Properties predicted by machine learning (not calculations).

ML-HSE06 predicts that Ca₂HgSe₃ (C2/c, monoclinic) has an estimated band gap of 1.60 eV.
ML-HSE06 gives Sn₂Hg₂H₉F₃ (P-42₁m, tetragonal) an estimated band gap of 2.72 eV.